Formula & Functional & Remark & Young modulus [GPa] \\
\hline
amorphous Ge24As11Al65 & ML-r2SCAN+rVV10 & a learned potential made the glass & 82 \\
amorphous Ge$_{5}$Sb$_{20}$Te$_{7}$Se$_{68}$ & ML-r2SCAN+rVV10 & a learned potential made the glass & 17.4 \\